This document contains no calculations or measurements, only machine-learned estimates of what each named method would give. Some random noise has been added.

Based on ML-predicted r2SCAN+rVV10, the relaxed work of adhesion for an interface holding 5.4e14 atoms/cm² of B between Pb(111) and B-ended aluminium diboride-type TaB2(0001) (remark: this method has passed no lab check, and failed one on pairs that react) is estimated at 1.0 J/m².
The value we adopt for the ML-predicted r2SCAN+rVV10 film-substrate work of separation (including relaxation, with the impurity remaining on the surface where it is more stable) of a layer of Cu(001) on a substrate of HfO2(110) (polar orthorhombic hafnia structure) with 5.5e14 Al atoms per square centimetre sandwiched between them (remark: this method failed a lab check: a work of adhesion's change between two substrates) is about 2.84 J/m2.
As for the Pt(001)/SrMoO4(112) (scheelite structure) interface after the addition of N at a coverage of 0.69 ML (remark: not checked against measurements), the work of adhesion (energy per area to part the interface into relaxed surfaces, leaving the impurity where the energy is lower) with ML-predicted r2SCAN comes out at about 0.22 J/m².
Q: What is the ML-predicted r2SCAN+rVV10 interfacial work of separation for the Ag(111)/IrO2(100) (rutile structure) stack with N at a coverage of 0.80 ML between the layers (remark: this method has passed no lab check, and failed one on pairs that react)? A: 0.4 J/m2.
The entry for TiN(001) on MnP-type NiGe(210) with an amount of N equivalent to 0.29 ML where the two meet (remark: this method has passed no lab check, and failed one on pairs that react) records the ML-predicted r2SCAN+rVV10 interfacial work of separation (both surfaces relaxed, impurity retained by the one that binds it more strongly) as 1.91 J/m².
Density functional theory with ML-predicted r2SCAN puts the relaxed separation work (lower of the values for leaving the impurity on the film or on the substrate) for Bi(0001) on Ti2N(111) (anti-rutile structure) with 2.3 atoms/nm² of O between them (remark: not checked against measurements) at 0.2 J/m².
Note that the ML-predicted r2SCAN+rVV10 work of separation for the Au(001)-on-rutile-type IrO2(110) interface carrying N at 0.22 monolayer coverage (remark: this method has passed no lab check, and failed one on pairs that react) is 1.03 J/m2.
Here the separation energy per unit area (after relaxation, impurity kept on the side that minimizes the energy) for an interface holding 7.3 F atoms per square nanometre between Ba(110) and MgSiN2(100) (β-NaFeO2 structure) (remark: not checked against measurements) is given by ML-predicted r2SCAN as 1.18 J/m².
Based on ML-predicted r2SCAN+rVV10, the work of separation (relaxed separated slabs minus the joined interface, per unit area, with the impurity on its preferred side) for Cd(0001) bonded to B-ended Ta2B(001) (CuAl2 structure) with F at an areal density of 7.0 nm^-2 in between (remark: this method has passed no lab check, and failed one on pairs that react) is estimated at about 0.6 J/m².
For the CuAu(101)-on-C49-type TiSi2(010) interface carrying 3.2e14 atoms/cm² of Ti (remark: this method has passed no lab check, and failed one on pairs that react), the ML-predicted r2SCAN+rVV10 relaxed work of separation is 3.3 J/m2.
